Estimates, from a fitted model

# ML-estimated fundamental gap [eV]; ML-estimated polycrystalline bulk modulus [GPa]
Zn0.91Cd2.09As2 0.40 58
PtAsO2Cl 2.03 26
ScZrCuF9 4.32 38
K4BaS3 3.17 25
Na2Ga2SnS5.1O0.9 2.92 29
ZrCaS2.75O0.25 2.27 77
OSb0.08Zn0.92 3.24 140
Mg2Hg2ZnTe5 1.32 40
Sr4Ti1.5Hf1.5O10 3.47 140
RuO4 3.01 12
Sr5Sn2P6 1.00 51
Eu3B0.82In0.18SeO9 (P63) 2.70 100
SrSb2V2O11 2.28 63
CsMg2Se2 3.24 27
Nd3BTeO9 4.08 130
Sr2CoSe10Mo3 0.92 40